Machine-learning estimates, not calculations

alpha-Al2O3 in R-3c, P_Al-P_O complex by ML-estimated HSE06 (remark: shallow levels aren't counted) -> +5/+3 level, VBM-referenced 1.26 eV
HfO2 in Pca21, substitutional In on the Hf site paired with Si occupying one Hf site at nearest-neighbour distance by ML-predicted HSE06 (remark: shallow levels aren't counted) -> transition level above valence band (+2/+1) 0.41 eV
HfZrO4 in Pc, As_Zr substitution next to substitutional Sr on the Hf sublattice, an ordered alloy by estimated HSE06 (remark: shallow levels aren't counted) -> -1/-3 level relative to the VBM 3.8 eV
wurtzite GaN, nearest-neighbor pair of interstitial Cl and Nb substituting for Ga by estimated HSE06 (remark: shallow levels aren't counted) -> transition level above valence band (0/-1) 3.04 eV
alpha-quartz SiO2 in P3221, 1NN complex of substitutional Ba on the Si site with Zr on the Si sublattice by ML-estimated HSE06 (remark: shallow levels aren't counted) -> transition level above valence band (-1/-2) 3.63 eV
4H-SiC, nearest-neighbour pair of Cl on the Si sublattice and the Hf_Si substitutional defect by ML-estimated HSE06 (remark: shallow levels aren't counted) -> energy of the +1/0 transition above the valence band top 2.03 eV
diamond cubic Si, Zn at a site normally held by Si in the first coordination shell of one Mn atom in place of a host Si atom by ML-estimated HSE06 (remark: shallow levels aren't counted) -> thermodynamic +1/0 level above the valence band 0.17 eV
monoclinic ZrO2, complex of substitutional calcium on the zirconium sublattice and a copper atom at an interstitial site by ML-predicted HSE06 (remark: shallow levels aren't counted) -> ε(0/-1) referenced to the valence band edge 2.88 eV